These calculated values have been blurred a little, so none is exact

approximate HSE06 predicts that Nb on Hf's site next to a vacancy of Hf in m-HfO2 (remark: the host may rearrange around Nb_Hf–v_Hf(+1); Nb_Hf–v_Hf can rearrange into a lower defect; the host may rearrange around v_Hf(0)) has a fixed-charge binding energy (q = +1) of 0.58 eV.